Estimates, from a fitted model

Table. ML-estimated E_g [eV].
SrLiPSe$_{4}$ 2.6
Cs$_{2}$Se$_{4}$Pd$_{0.18}$Pt$_{2.82}$ (Fmmm) 1.5
Sr$_{3}$V$_{2}$Cu$_{2}$Se$_{2}$O$_{5}$ 1.3
Ag$_{2}$S$_{4}$GeMg 2.7
Cs$_{2}$LiYBr$_{6}$ 5.9
AgCPO 3.0
Ge$_{0.12}$Si$_{0.88}$S 2.0
Y(CuO)$_{3}$ 2.3
CsBaAsS$_{3}$ 2.8
MnBi$_{2}$Te$_{3.6}$Se$_{0.4}$ 0.19
Te$_{0.99}$Se$_{0.01}$ 0.35
Lu$_{2}$Ni$_{2}$Te$_{2}$S$_{3}$ 0.39
Ba2Al2S5 4.1
FeZnMo3N8 1.2
Ca$_{2.1}$Mg$_{0.9}$SbN 1.1
SnCl$_{4}$ 4.6
Mg0.06Cd0.94S 2.6
RuC$_{3}$O$_{3}$ 3.1
LiIn$_{1.88}$Sb$_{0.12}$CuSe$_{4}$ 1.4
LiPS2 2.2
CuGa$_{0.1}$In$_{0.9}$Te$_{2}$ (I$\bar{4}$2d) 1.0
Cs$_{2}$NaIn$_{0.5}$Bi$_{0.5}$Cl$_{6}$ 3.4
CsNb$_{2}$CuSe$_{4}$ 0.66
Cd0.96Cu0.04Te 1.5
V$_{2}$AgPSe$_{10}$ 1.1
Ag$_{0.5}$Sb$_{0.98}$As$_{0.02}$Pb$_{1.75}$S$_{4}$ 1.4
MgSnAs2 1.1
KZnScSe3 2.0
Bi$_{0.9}$Br$_{3}$RbSb$_{0.1}$ (P$\bar{3}$) 1.9
CoO2(SeN)2 2.5
AlP0.12Sb0.88 1.6
PtO$_{0.8}$Se$_{1.2}$ 0.8